A fitted model's guesses for materials that may not exist (not calculations):

[ML-HSE06] orthorhombic SrBi2Ta2Se9 (Cmc21), V(Ta) defect (remark: further charges may be stable): acceptor ionization energy (0/-1) = 0.52 eV
[ML-r2SCAN] amorphous In53Si23W18Ga6 oxide (remark: a learned potential made the glass): static relative permittivity ε_r = 11.8
[ML-r2SCAN, quasi-harmonic to first order] orthorhombic NiCa2 (Cmcm): α_V/3 at 300 K (r2SCAN) = 17.4 ppm/K
[ML-HSE06 with spin–orbit coupling] Al0.4375Ga0.5625Sb/In0.75Al0.25As0.5Sb0.5 interface, strained to GaSb (110) (remark: this method failed a lab check): band offset CBM(second layer) − CBM(first layer) = -0.65 eV
[ML-r2SCAN with HSE06 band edges] tetragonal Ga3InO6 (P42/mmc), Zn(Ga) defect, at the chemical potential limit most favorable to the defect (remark: further charges may be stable): formation energy with the Fermi level at midgap = 1.38 eV
[ML-HSE06 with spin–orbit coupling] In0.0625Al0.9375Sb/In0.625Al0.1875Ga0.1875As0.125Sb0.875 interface, strained to GaSb (001) (remark: this method failed a lab check): band offset VBM(first layer) − VBM(second layer) = -0.39 eV
[ML-r2SCAN+rVV10] Ge8H11PdC4N6O7 (P1): hole eff. mass = 6.2 m0
[an ML model of a dielectric-dependent hybrid with spin–orbit coupling] sodium antimonate/lead hafnate interface, strained to SrTiO3 (001) (remark: this method failed a lab check): band offset CBM(second layer) − CBM(first layer) = 1.48 eV
[ML-r2SCAN] tetragonal Ti5Rh4Cu (P4/mmm): plasma frequency ω_p = 4.16 eV
[ML-r2SCAN with HSE06 band edges] triclinic SrCrTiO6 (P-1), H(i) defect (remark: further charges may be stable): (+1/0) charge transition level above the VBM = 2.21 eV
[ML-HSE06 with spin–orbit coupling] In0.75Ga0.25As/Al0.75Ga0.25As0.875Sb0.125 interface, strained to GaAs (110) (remark: this method failed a lab check): band offset VBM(first layer) − VBM(second layer) = 0.45 eV
[ML-r2SCAN+rVV10 with HSE06 band edges] Pna21 MgSiN2(120) on C2/m CuNbO3(110), fit 2: band offset VBM(film) − VBM(substrate) = -0.55 eV
[ML-r2SCAN with HSE06 band edges] orthorhombic Mg2(BO3)F (Pnma), Fe(B) defect (remark: further charges may be stable): acceptor ionization energy (0/-1) = 3.99 eV
[ML-r2SCAN] tetragonal CaPt2GaFe (P4/nmm): plasma frequency ω_p = 3.34 eV
[ML-r2SCAN] (331)-oriented cubic Mn surface (Fm-3m): γ_surf = 1.81 J/m^2
[ML-r2SCAN with HSE06's shift] 71.2Al2O3–19.8ZrO2–9B2O3 glass (mol%) (remark: a learned potential made the glass; this method failed a lab check): predicted Tauc bandgap E_g = 5.66 eV